The numbers that follow are not calculations or measurements: all are machine-learned estimates of what the specified method would give. Some random noise has been added.

Within ML-estimated r2SCAN+rVV10, the film-substrate work of separation (including relaxation, with the impurity remaining on the surface where it is more stable) for Au(111) bonded to Ta-ended Ta2N(0001) (ε-Fe2N structure) with 0.54 ML of F in between (remark: this method has passed no lab check, and failed one on pairs that react) comes to 1.2 J/m2.
Turning to an interface holding 6.9 atoms of Cl per square nanometre between Os(0001) and B-ended aluminium diboride-type NbB2(0001) (remark: not checked against measurements), the ML-estimated r2SCAN work of separation (relaxed separated slabs minus the joined interface, per unit area, with the impurity on its preferred side) amounts to 0.23 J/m2.
Result for a film of Pt(001) on X1 oxyorthosilicate-type La2SiO5(100) with 1.1e15 S atoms per square centimetre at the interface (remark: this method failed a lab check: a work of adhesion's change between two substrates), ML-estimated r2SCAN+rVV10 level, relaxed separation work (lower of the values for leaving the impurity on the film or on the substrate): 0.5 J/m².
Based on ML-estimated r2SCAN+rVV10, the relaxed separation work for the Pd(001)/RuO2(110) (rutile structure) interface after the addition of B at an areal density of 4.1 nm^-2 (remark: this method has passed no lab check, and failed one on pairs that react) is estimated at 2.0 J/m2.
The predicted relaxed work of adhesion for the CuZn(110)/ζ-Fe2N-type Mo2C(111) boundary decorated with 4.8e14 atoms/cm² of S (remark: this method has passed no lab check, and failed one on pairs that react), using ML-estimated r2SCAN+rVV10, is about 1.50 J/m².
With the ML-estimated r2SCAN functional, the work of separation for B-ended ScB2(11-21) (aluminium diboride structure) coated with Mg(0001), with Cl impurities at 7.2e14 cm⁻² at the boundary (remark: not checked against measurements) works out to 2.0 J/m².
The relaxed work of adhesion that ML-estimated r2SCAN+rVV10 assigns to Cu(111) on baddeleyite-type HfO2(-111) with a sheet density of 8.0e14 Cl atoms per cm² between them (remark: this method failed a lab check: a work of adhesion's change between two substrates) is about 0.5 J/m².
This section concerns Au(001) bonded to MoB2(10-14) (rhombohedral MoB2 structure) with 2.9 S atoms per square nanometre in between (remark: not checked against measurements), whose work of separation after relaxation in ML-estimated r2SCAN is about 0.8 J/m².
Checked the ML-estimated r2SCAN work of separation for Cu(111) in contact with MoO2(-101) (tugarinovite structure) across an interface containing Si at 0.20 monolayer coverage (remark: not checked against measurements) and got 0.7 J/m².
For the Na(110)/Ti-ended Mn5Si3-type Ti5Si3(10-11) stack with N at a coverage of 0.90 ML between the layers (remark: this method has passed no lab check, and failed one on pairs that react), we find the ML-estimated r2SCAN+rVV10 relaxed adhesion energy (work per area to split the interface, minimized over which surface keeps the impurity) to be 1.3 J/m2.
As for the TiN(001)-on-ilmenite-type MgTiO3(10-14) interface carrying 1.1e15 H atoms per square centimetre (remark: this method failed a lab check: a work of adhesion's change between two substrates), the separation energy per unit area (after relaxation, impurity kept on the side that minimizes the energy) with ML-estimated r2SCAN+rVV10 comes out at 0.90 J/m².
The relaxed film-substrate work of separation for the CuZn(110)/rock salt-type ZrN(001) stack with 8.5 atoms of F per square nanometre between the layers (remark: not checked against measurements), according to ML-estimated r2SCAN, is 0.5 J/m².
The ML-estimated r2SCAN data give the relaxed interfacial work of separation for La(111) on Ti-ended aluminium diboride-type TiB2(0001) with 1.4e15 N atoms per square centimetre trapped beneath the film (remark: not checked against measurements) as 3.9 J/m².
This section concerns the Au(001)/CrB-type VB(111) interface with 3.8 atoms/nm² of P (remark: not checked against measurements), whose interfacial work of separation in ML-estimated r2SCAN is about 1.32 J/m².
For reference, the ML-estimated r2SCAN+rVV10 relaxed work of separation (impurity left on the energetically preferred surface) for the Al(111)/Ti-ended Mn5Si3-type Ti5Si3(0001) stack with 2.1 atoms/nm² of H between the layers (remark: this method has passed no lab check, and failed one on pairs that react) is about 2.53 J/m².
The relaxed interfacial work of separation obtained with ML-estimated r2SCAN for the Pb(001)/TaN(110) (rock salt structure) interface after the addition of a sheet density of 1.0e15 S atoms per cm² (remark: not checked against measurements) is 0.3 J/m².
System: Au(001) on Si-ended CoSi(111) (FeSi structure) with 10.6 atoms/nm² of O trapped beneath the film (remark: this method has passed no lab check, and failed one on pairs that react); functional: ML-estimated r2SCAN+rVV10; relaxed work of separation (impurity left on the energetically preferred surface): about 0.7 J/m2.
